Rough figures, taken from calculations and perturbed at random

4H-SiC, first-neighbour pair formed by the B_C substitutional defect and As on the Si sublattice | approximate HSE06 | binding energy, neutral complex from neutral partners: 3.85 eV
HfO2 (Pca21), La on Hf's site next to Mg on Hf's site | approximate HSE06 (remark: the host may rearrange around Mg_Hf(+1)) | energy gain upon La_Hf(-1) + Mg_Hf(+1) → La_Hf–Mg_Hf(0): 1.13 eV